Surrogate-model predictions for real and hypothetical materials (not first-principles results).

We ran ML-r2SCAN on the Hf-Ta-W compound HfTaW4 [F-43m] and found that its plasma energy ħω_p is 4.9 eV. When amorphous SiO2/HfO2 with a mixed-oxide dipole layer (75% La, 25% Sc) is calculated with ML-r2SCAN (remark: a learned potential made the glass; this method failed a lab check; the HfO2 is largely crystalline), the ΔV_th is -0.54 V. We ran ML-r2SCAN on K2GeO4 [I4/mmm] and found that its ΔE_f is -1.4 eV per atom. When amorphous Si62Al38 oxynitride with 80% N is calculated with ML-r2SCAN (remark: a learned potential made the glass), the static dielectric constant ε_0 is 9. When trimolybdenum silicide/aluminum nitride (000-1) is calculated with ML-r2SCAN, the interfacial energy γ is 2.6 J/m². When ZrSnF6 [P2/c] is calculated with ML-r2SCAN, the K_0 is 46 GPa. We ran ML-r2SCAN on the tantalum iridium boride Ta2Ir3B5 [Imm2] and found that its ΔE_f is -0.5 eV per atom. When a film of Pd3Hf on silica is calculated with ML-r2SCAN (remark: a learned potential made the glass; this method failed a lab check), the Φ_m,eff is 4.3 eV. We ran ML-LDA on the calcium palladium nitride CaPd3N [Pm-3m] and found that its ΔE_f is -0.4 eV per atom. When the (1-10) surface of MgAl2GeP4 [P-1] is calculated with ML-r2SCAN, the ionisation energy is 5.6 eV. We ran ML-r2SCAN on a neutral O monovacancy (V_{O}) in calcium yttrium scandium oxide Ca3YSc8O16 [Pm] (O-rich) and found that its E_f is 6.9 eV. We ran ML-r2SCAN and PBEsol+U on CsAsTeO6 [P312] and found that its low-frequency dielectric constant is 8.